Approximate values from a learned model for known or invented materials.

crystal	space group	method	result
junction between AlP0.125As0.875 and Ga0.375Al0.625As grown on GaAs(001)	-	ML-HSE06+SOC	predicted band gap E_g of Al0.625Ga0.375As 2.0 eV
Ag1 Be6 Fe1 Ga3 Mn3 S14	No. 121	ML-DFT-r2SCAN	Debye temperature θ_D from the average phonon frequency 543 K